Neural-network predictions for materials that may not exist

NbIr on InAlP2(001); ML-DFT-r2SCAN; interface energy 0.57 J/m²